ML estimates for known or invented materials

Within ML-r2SCAN, Co5Mn4Fe in P4/mmm, No. 123 is found to have a mean field temperature of 1269 K.